Machine-learning estimates for real and hypothetical materials (not simulated directly)

tetragonal LiCo2Rh (P4/mmm, #123) | ML-r2SCAN meta-GGA | plasma frequency: 5.7 eV
amorphous Fe61P29Ti10 | ML-r2SCAN meta-GGA (remark: a learned potential made the glass; the modulus is about 15% above a fully relaxed glass's) | Young's modulus E: 152 GPa
Rh2Sn/Ge (100) | ML-r2SCAN meta-GGA | interfacial energy γ: 0.2 J/m²
tetragonal MgPtAl5 (112) surface (P4/mmm, #123) | ML-r2SCAN meta-GGA | work function: 4.2 eV
monoclinic C10H12Cu2N10O2 (P2_1/c, #14) | ML-r²SCAN+rVV10 | bulk modulus B: 20 GPa
cubic ZrZn2 (Fd-3m, #227) | ML-PBEsol + spin-orbit coupling | electron-phonon resistivity at 300 K: 36 μΩ-cm
tetragonal KLiAgSbS4 (I-4, #82) | ML-r²SCAN+rVV10 | hole effective mass: 1.1 m_e
1L arsenene on a Ni (111) electrode | ML-r²SCAN+rVV10 with HSE06 band edges (remark: this method failed a lab check) | Ec − EF at the interface: 0.9 eV
trigonal Ga6As4O15 (P3, #143) | ML-HSE06 hybrid DFT | predicted band gap Eg: 4.9 eV
a-Al–Hf–Sn–O (17 at.% Al, 14.5 at.% Hf, 4.7 at.% Sn and 63.8 at.% O) | ML-r²SCAN+rVV10 (remark: a learned potential made the glass) | formation energy E_f: -3.2 eV atom⁻¹
monoclinic Ac2CoSi2 (Cm, #8) | ML-HSE06 hybrid DFT | predicted band gap Eg: 0.0 eV
BaMg2O3 (Cmc21) | ML-r2SCAN meta-GGA | hole effective mass: 2.8 m_e
LaSe/AlGaN2 (000-1) | ML-r²SCAN with HSE06 band edges (remark: this method failed a lab check) | Ec − EF at the interface: 2.4 eV
Na2Se (Fm-3m), at 300 K | ML-r2SCAN meta-GGA | κL (isotopically pure): 5 W/m·K
Co2Al9 (101)/K2O (111) contact | ML-r²SCAN+rVV10 with HSE06 band edges (remark: this method failed a lab check) | Ec − EF at the interface: 1.3 eV
monoclinic Nd3ScCu4Te4O4 (C2/m, #12) | ML-r2SCAN meta-GGA | high-frequency dielectric constant: 9
Ca4LaAl3PRu3 (P-31m) | ML-DFT (PBEsol) | bulk modulus B: 55 GPa
a-Nb–Al–Si–Zn–O (13.8 at.% Nb, 8.6 at.% Al, 6.2 at.% Si, 5.9 at.% Zn and 65.6 at.% O) | ML-r²SCAN+rVV10 (remark: a learned potential made the glass) | ρ: 3.9 g/cm³
junction between Ga0.625Al0.375N and In0.125Al0.4375Ga0.4375N on In0.3125Ga0.6875N(0001) | ML-HSE06 + spin-orbit coupling (remark: this method failed a lab check) | barrier height for electrons going from Al0.375Ga0.625N to In0.125Al0.4375Ga0.4375N: -0.2 eV
Li2Te2S5 (Ima2) | ML-HSE06 hybrid DFT | predicted band gap Eg: 1.4 eV
6H SiC (10-10)/cubic C (110) stack | ML-r²SCAN+rVV10 (remark: this method failed a lab check) | work of separation: 4.1 J/m²
stack of two LaAgSb2Se6 monolayers | ML-r²SCAN+rVV10 (remark: this method failed a lab check) | work of separation: 0.35 J/m²
a-InGeTeSe (atomic ratio In:Ge:Te:Se = 25:7:18:50) | ML-r²SCAN+rVV10 (remark: a learned potential made the glass) | Young's modulus E: 26 GPa
1L SnSe on a VN (100) electrode | ML-r²SCAN+rVV10 | unrelaxed separation energy per unit area: 0.7 J/m²
monoclinic SrTi2O5 (P2_1, #4), 300 K | ML-r2SCAN meta-GGA | κL (isotopically pure): 2.6 W/m·K
Ba in Al at 800 K | ML-r2SCAN meta-GGA | free energy of solute segregation to grain boundaries: -2.2 eV
KCuS (Pnma), interstitial H | ML-DD-RSH-CAM (remark: further charges may be stable) | (0/-) defect level above the top of the valence band: 3.0 eV
trigonal BiCaO(PO4) (P3_1, #144) | ML-r2SCAN meta-GGA | formation enthalpy: -2.5 eV atom⁻¹
monoclinic Er5Ir2O12 (C2/m, #12), neutral O vacancy, O-rich | ML-r²SCAN+rVV10 | formation energy: 3.2 eV
monoclinic Na3ScMnBi2S8 (C2/m, #12) | ML-HSE06 hybrid DFT | high-frequency dielectric constant: 8
cubic Co2WGa (331) surface (Fm-3m, #225) | ML-r2SCAN meta-GGA | work function: 4.8 eV
CoGa/BeTe (001) | ML-r2SCAN meta-GGA | interfacial energy γ: 0.9 J/m²